Estimated by a model fitted to DFT

GaN, Ni at an interstitial site complexed with Ni at an interstitial site (Ni_i–Ni_i); estimated HSE06 (remark: shallow levels aren't counted); (+2/+1) double donor level above the valence band: 1.32 eV
alpha-quartz SiO2 (space group P3221), Be on Si's site next to C on Si's site; ML-estimated HSE06 (remark: shallow levels aren't counted); (+1/0) donor level above the valence band: 0.98 eV
α-SnO (space group P4/nmm), K on Sn's site next to interstitial Cr; surrogate HSE06 (remark: shallow levels aren't counted); (+2/+1) double donor level above the valence band: 0.38 eV
zinc-blende ZnSe (space group F-43m), I on Se's site next to Si on Zn's site; estimated HSE06 (remark: shallow levels aren't counted); (+3/+1) transition level above the valence band: 1.27 eV
GaAs, Cd dopant on a Ga site complexed with a Zn dopant on a Ga site (Cd_Ga–Zn_Ga); surrogate HSE06 (remark: shallow levels aren't counted); (-1/-2) double acceptor level above the valence band: 0.27 eV
zinc-blende InP (space group F-43m), Ga on P's site next to interstitial H; ML-predicted HSE06 (remark: shallow levels aren't counted); (+1/0) donor level above the valence band: 0.55 eV
beta-Ga2O3, I dopant on an O site complexed with a N dopant on an O site (I_O–N_O); ML-predicted HSE06 (remark: shallow levels aren't counted); (+2/+1) double donor level above the valence band: 1.63 eV
4H-SiC (space group P63mc), Ge dopant on a Si site complexed with a Te dopant on a Si site (Ge_Si–Te_Si); ML-estimated HSE06 (remark: shallow levels aren't counted); (+1/0) donor level above the valence band: 2.33 eV
cubic diamond (C), substitutional Ga atom complexed with interstitial C (Ga_C–C_i); ML-predicted HSE06 (remark: shallow levels aren't counted); (+1/0) donor level above the valence band: 1.58 eV
Cu2O (space group Pn-3m), F dopant on an O site complexed with a Sb dopant on a Cu site (F_O–Sb_Cu); ML-predicted HSE06 (remark: shallow levels aren't counted); (+1/0) donor level above the valence band: 1.54 eV
antiferrodistortive TiSrO3, Ta dopant on a Ti site complexed with N at an interstitial site (Ta_Ti–N_i); ML-HSE06 (remark: shallow levels aren't counted); (+4/+3) transition level above the valence band: 0.79 eV
rhombohedral perovskite AlLaO3, Ni dopant on a La site complexed with interstitial O (Ni_La–O_i); ML-predicted HSE06 (remark: shallow levels aren't counted); (0/-1) acceptor level above the valence band: 1.22 eV
rutile SnO2, Cl dopant on an O site complexed with a Zn dopant on a Sn site (Cl_O–Zn_Sn); ML-predicted HSE06 (remark: shallow levels aren't counted); (+1/0) donor level above the valence band: 0.66 eV
diamond cubic Si (space group Fd-3m), Ge on Si's site next to Pd on Si's site; surrogate HSE06 (remark: shallow levels aren't counted); (0/-1) acceptor level above the valence band: 0.94 eV
theta-Al2O3, vacancy on the O sublattice complexed with Be at an interstitial site (V_O–Be_i); ML-predicted HSE06 (remark: shallow levels aren't counted); (0/-1) acceptor level above the valence band: 6.34 eV
cubic AlAs, Br on As's site next to interstitial Mn; ML-HSE06 (remark: shallow levels aren't counted); (+3/+2) triple donor level above the valence band: 0.66 eV
ZrSiO4 (space group I41/amd), S dopant on an O site complexed with a Ta dopant on a Si site (S_O–Ta_Si); ML-predicted HSE06 (remark: shallow levels aren't counted); (-1/-3) transition level above the valence band: 6.3 eV
h-BN (space group P63/mmc), Cr at an interstitial site complexed with H at an interstitial site (Cr_i–H_i); estimated HSE06 (remark: shallow levels aren't counted); (+1/0) donor level above the valence band: 3.29 eV
m-ZrO2, Ge dopant on a Zr site complexed with a P dopant on an O site (Ge_Zr–P_O); ML-predicted HSE06 (remark: shallow levels aren't counted); (-1/-3) transition level above the valence band: 4.42 eV
ZnO, Sn dopant on a Zn site complexed with Ni at an interstitial site (Sn_Zn–Ni_i); ML-estimated HSE06 (remark: shallow levels aren't counted); (+1/0) donor level above the valence band: 2.2 eV
ordered Hf0.5Zr0.5O2 (space group Pc), Be dopant on a Hf site complexed with H at an interstitial site (Be_Hf–H_i), an ordered alloy; ML-HSE06 (remark: shallow levels aren't counted); (+2/+1) double donor level above the valence band: 0.62 eV
alpha-CaF2, Y dopant on a Ca site complexed with Cu at an interstitial site (Y_Ca–Cu_i); ML-estimated HSE06 (remark: shallow levels aren't counted); (+3/+2) triple donor level above the valence band: 2.8 eV
monoclinic HfO2 (space group P21/c), vacancy of Hf next to interstitial vanadium (V, which isn't a vacancy); ML-estimated HSE06 (remark: shallow levels aren't counted); (-1/-2) double acceptor level above the valence band: 3.59 eV
anatase TiO2, B dopant on a Ti site complexed with a La dopant on a Ti site (B_Ti–La_Ti); ML-HSE06 (remark: shallow levels aren't counted); (+1/0) donor level above the valence band: 0.86 eV